Approximate values from a learned model for known or invented materials (not simulated directly)

formula & space group & method & E$_{vac}$ − E$_{F}$ [eV] \\
\hline
Ba$_{2}$BiF$_{2}$(213) & I4/mmm & ML-r2SCAN & 2.6 \\